At the ML-r²SCAN+U and HSE06 level, Mn3TiO8 (P63mc) shows an electronic permittivity of 6.15.